Note: every value here is a machine-learned estimate of the named method's result; none was calculated or measured. Some random noise has been added.

With the ML-predicted r²SCAN functional, the relaxed interfacial work of separation for a layer of Rh (001) on a substrate of SnO2 (110) with magnesium at an areal density of 5.8 nm^-2 sandwiched between them (remark: not checked against measurements) works out to 1.9 J/m2.
In ML-predicted r²SCAN, the relaxed work of separation associated with Mo (110) bonded to N-ended Ta2N (11-21) with a sheet density of 7.8e14 nitrogen atoms per cm² in between (remark: not checked against measurements) is 2.9 J/m2.
The interfacial work of separation obtained with ML-predicted r²SCAN for 4H-type SiC (11-20) covered first with 1.50 ML of hydrogen and then with Ga (010) (remark: not checked against measurements) is 0.7 J/m2.
System: Si2N2O (010) coated with Ag (111), with 9.3 atoms of chromium per square nanometre at the boundary (remark: this method failed its lab check); functional: ML-predicted r2SCAN+rVV10; work of separation after relaxation: 1.91 J/m2.
Going by ML-predicted r2SCAN+rVV10, the relaxed work of separation (impurity left on the energetically preferred surface) for the Rh (111)/LiTaO3 (10-10) interface with 0.17 ML of fluorine (remark: this method failed a lab check: a work of adhesion's change between two substrates) should be 1.36 J/m2.
Result for the Ag (111)/VSi2 (11-21) interface after the addition of 0.43 ML of manganese (remark: not checked against measurements), ML-predicted r²SCAN level, film-substrate work of separation (including relaxation, with the impurity remaining on the surface where it is more stable): 2.1 J/m2.
Within ML-predicted r²SCAN, the work of separation for the Al (111)/MoSi2 (101) boundary decorated with 4.9 atoms/nm² of sulfur (remark: not checked against measurements) comes to about 0.7 J/m2.
[ML-predicted r2SCAN+rVV10] The separation energy per unit area (after relaxation, impurity kept on the side that minimizes the energy) for an overlayer of CuZn (110) on CoSi (110) with carbon at a coverage of 0.17 ML at the buried interface (remark: this method has passed no lab check, and failed one on pairs that react) is about 2.61 J/m2.
Note on the NiAl (110)/TaB (111) stack with 1.4e15 atoms/cm² of boron between the layers (remark: not checked against measurements): relaxed separation energy per unit area with ML-predicted r²SCAN is about 2.9 J/m2.
The interfacial work of separation (both surfaces relaxed, impurity retained by the one that binds it more strongly) for the Ni (111)/Hf-ended SrHfO3 (101) interface with chlorine impurities at 4.5e14 cm⁻² (remark: this method failed a lab check: a work of adhesion's change between two substrates), according to ML-predicted r2SCAN+rVV10, is about 0.7 J/m2.
Question: For the Cu (111)/N-ended tungsten carbide-type TaN (0001) junction incorporating 5.8e14 carbon atoms per square centimetre (remark: not checked against measurements), what is the work of separation after relaxation in ML-predicted r²SCAN? Answer: about 2.3 J/m2.
This section concerns In (101) deposited over boron at an areal density of 9.1 nm^-2 on Ta-ended Ta2N (0001) (remark: this method has passed no lab check, and failed one on pairs that react), whose relaxed adhesion energy (work per area to split the interface, minimized over which surface keeps the impurity) in ML-predicted r2SCAN+rVV10 is 2.2 J/m2.
ML-predicted r²SCAN predicts the relaxed adhesion energy (work per area to split the interface, minimized over which surface keeps the impurity) for Mo (110) on ε-TaN-type TaN (11-20) with chlorine at 14.0 atoms per nm² between them (remark: not checked against measurements) to be 1.1 J/m2.
Note on Sb (0001) in contact with ZnO (10-10) across an interface containing zirconium at a coverage of 2.00 ML (remark: this method failed a lab check: a work of adhesion's change between two substrates): relaxed separation energy per unit area with ML-predicted r2SCAN+rVV10 is about 2.3 J/m2.
Within the ML-predicted r²SCAN approximation, the work of separation for an interface holding magnesium at a coverage of 1.33 ML between Ag (111) and Ru-ended RuSi (111) (remark: not checked against measurements) takes the value 1.6 J/m2.
